Estimates, from a fitted model

# ML-estimated band gap [eV]; ML-estimated electronic dielectric constant; ML-estimated volume per atom [Å³/atom]; ML-estimated characteristic Debye temperature [K]
RbClO2F2 is 6.8 2.18 18.21 178
Bi2VO4 is 1.4 5.7 14.64 261
Mo0.93Co0.07S2 is 1.7 13.0 17.58 315
InAs0.9807N0.0193 is 0.35 12.1 27.6 244
NdEu3S6 is 1.6 7.8 23.2 264
Bi2CoO6 is 1.0 7.3 12.60 337
Dy(LaS2)3 is 2.3 6.8 24.4 285
Sn5Zr3Sr7S24 is 1.6 6.7 23.4 283
Ba3Ca1.9Sr0.1Si2N6 is 2.6 5.1 17.05 342
CdGeAs1.9P0.1 is 0.66 13.3 24.7 251
Cd3As1.68P0.32 is 0.12 15.5 24.8 193
Al0.16In0.84P is 1.8 8.9 24.5 319
GdMn0.98Cd0.02O3 is 1.3 5.7 11.74 431
Ba3La0.95Ce0.05Nb3O12 is 4.1 4.46 14.70 380
Ti0.96Si0.04NiW0.028O3 is 2.5 5.2 10.02 600
Ga2CaSeO3 is 3.6 3.86 16.34 354
CoBaSe2O6 is 3.4 3.36 15.34 282
Lu0.7Yb0.3VO4 is 3.6 3.86 12.94 413
Hg0.3Cd0.7S is 1.8 5.9 25.1 195
SnRbInTe4 is 1.2 7.0 38.8 129
CuSbSi2S6 is 1.8 7.1 21.4 265
K0.1Cs1.9ZnGe3Te8 is 1.1 7.2 36.3 135
Bi1.63Sb0.37YO4Cl is 2.2 5.2 16.44 300
AgGaS0.68O1.32 is 2.4 4.87 15.80 271